Estimated by a model fitted to DFT

We ran ML-predicted HSE06 on nitrogen interstitial migration in monoclinic hafnium oxide (q=-3) and found that its migration barrier is 2.27 eV. We ran ML-r²SCAN on oxygen-vacancy-assisted migration of oxygen-site arsenic in θ-alumina (q=+3) and found that its migration barrier is 3.03 eV.